rhombohedral VNa3O3S (space group R3c, no. 161), at 300 K | ML-r²SCAN | lattice heat conductivity 1.22 W m⁻¹ K⁻¹
BiZr31O64 (space group Cm), at 300 K | ML-r²SCAN | lattice heat conductivity 3.11 W m⁻¹ K⁻¹
hexagonal TaRhBa2O6 (space group P6_3/mmc, no. 194), at 300 K | ML-r2SCAN+U | lattice heat conductivity 5.0 W m⁻¹ K⁻¹
rhombohedral NiLa4O6 (space group R-3c, no. 167), at 300 K | ML-r2SCAN+U | lattice heat conductivity 2.77 W m⁻¹ K⁻¹
tetragonal AlNaSiO4 (space group I-4, no. 82), at 300 K | ML-r²SCAN | lattice heat conductivity 6.3 W m⁻¹ K⁻¹
orthorhombic Sn2CaO5 (space group Cmce, no. 64), at 300 K | ML-r²SCAN | lattice heat conductivity 3.8 W m⁻¹ K⁻¹
hexagonal Ta6Sr3Si4O26 (space group P-62m, no. 189), at 300 K | ML-r²SCAN | lattice heat conductivity 1.53 W m⁻¹ K⁻¹
CaAlON (space group Pca21), at 300 K | ML-r²SCAN | lattice heat conductivity 9.9 W m⁻¹ K⁻¹